# Approximate values from a learned model for real and hypothetical materials (not first-principles results)

We ran ML-r2SCAN+rVV10 with HSE06 band edges on the antimonene monolayer/Ni(100) interface (remark: this method failed a lab check) and found that its E$_c$ − E$_F$ at the interface is 0.9 eV.

When the MoSSe monolayer (S side down)/Ni(111) interface is calculated with ML-r2SCAN+rVV10 with HSE06 band edges (remark: this method failed a lab check), the E$_c$ − E$_F$ at the interface is 0.7 eV.

We ran ML-r2SCAN+rVV10 with HSE06 band edges on the PbI$_2$ monolayer/Hf(0001) interface (remark: this method failed a lab check) and found that its E$_c$ − E$_F$ at the interface is 1.2 eV.

When monolayer GaTe on Ru(11-20) is calculated with ML-r2SCAN+rVV10 with HSE06 band edges (remark: this method failed a lab check), the E$_c$ − E$_F$ at the interface is 0.9 eV.

When the BiOBr monolayer/CoSi$_2$(110) interface is calculated with ML-r2SCAN+rVV10 with HSE06 band edges (remark: this method failed a lab check), the E$_c$ − E$_F$ at the interface is -0.2 eV.

We ran ML-r2SCAN+rVV10 with HSE06 band edges on the WSe$_2$ monolayer/ZrSiS interface (remark: this method failed a lab check) and found that its E$_c$ − E$_F$ at the interface is 1.4 eV.

When the WS$_2$ monolayer/Ag(111) interface is calculated with ML-r2SCAN+rVV10 with HSE06 band edges (remark: this method failed a lab check), the E$_c$ − E$_F$ at the interface is 0.4 eV.

When the MoSe$_2$ monolayer/Ti(10$\bar{1}$1) interface is calculated with ML-r2SCAN+rVV10 with HSE06 band edges (remark: this method failed a lab check), the E$_c$ − E$_F$ at the interface is 0.9 eV.

We ran ML-r2SCAN+rVV10 with HSE06 band edges on the ZrS$_2$ monolayer/Ni(100) interface (remark: this method failed a lab check) and found that its E$_c$ − E$_F$ at the interface is 0.5 eV.

We ran ML-r2SCAN+rVV10 with HSE06 band edges on the WSSe monolayer (Se side down)/Ag(100) interface (remark: this method failed a lab check) and found that its E$_c$ − E$_F$ at the interface is 0.8 eV.

When the ZrNCl monolayer/graphite interface is calculated with ML-r2SCAN+rVV10 with HSE06 band edges (remark: this method failed a lab check), the E$_c$ − E$_F$ at the interface is 0.2 eV.

We ran ML-r2SCAN+rVV10 with HSE06 band edges on monolayer HfSe2 on HfN(100) (remark: this method failed a lab check) and found that its E$_c$ − E$_F$ at the interface is 0.1 eV.

We ran ML-r2SCAN+rVV10 with HSE06 band edges on the phosphorene monolayer/Pt$_3$Sn(111) interface (remark: this method failed a lab check) and found that its E$_c$ − E$_F$ at the interface is 0.4 eV.

We ran ML-r2SCAN+rVV10 with HSE06 band edges on the ZrNCl monolayer/Ni(111) interface (remark: this method failed a lab check) and found that its E$_c$ − E$_F$ at the interface is 0.2 eV.

We ran ML-r2SCAN+rVV10 with HSE06 band edges on the SnS$_2$ monolayer/Ni(100) interface (remark: this method failed a lab check) and found that its E$_c$ − E$_F$ at the interface is 0.7 eV.